Machine-learning estimates, not calculations

[ML-HSE06] monoclinic hafnia, Lu–vacancy defect pair (Lu_Hf–V_Hf): binding energy Eb for n-type limit, EF = Ec (positive if bound) = -0.67 eV
[surrogate HSE06] SiC [F-43m], Co migration by the interstitial mechanism, 3C, charge 0: migration barrier = 1.62 eV
[surrogate HSE06] monoclinic zirconium dioxide [No. 14], Mo–vacancy defect pair (Mo_Zr–V_Zr) (remark: shallow levels aren't counted): trap level Et − Ev (+/2-) = 1.55 eV